These calculated values have been blurred a little, so none is exact

crystal  space group  case  method  remark  result
alpha-aluminium oxide  R$\bar{3}$c, No. 167  C replacing Al next to a H interstitial  approximate HSE  C_Al–H_i(-4) can rearrange into a lower defect; some electrons of C_Al–H_i(-4) may be the host's own; C_Al–H_i(-4) may not be converged; the host may rearrange around C_Al(-3)  association energy (energy released on pairing) for E$_F$ at the CBM 2.06 eV
low quartz (silicon(IV) oxide)  -  F replacing O next to Mg replacing Si  approximate HSE  -  association energy (energy released on pairing) for F$_{O}^{+}$ + Mg$_{Si}^{-}$ -> (F$_{O}$-Mg$_{Si}$)$^{0}$ 2.95 eV